Estimates for ideal, clean interfaces

With ML-predicted r2SCAN+rVV10, we obtain for the P6₃/mmc PtSn(101̄0)/P4/nmm BiOCl(001) interface (remark: this method failed a lab check: work of separation) a work of separation of 0.3 J/m².
With ML-predicted r2SCAN+rVV10, we obtain for the I4₁/amd Sn(110)/I4/mmm Ca₂ZnN₂(110) interface (remark: this method failed a lab check: work of separation) a work of separation of 1 J/m².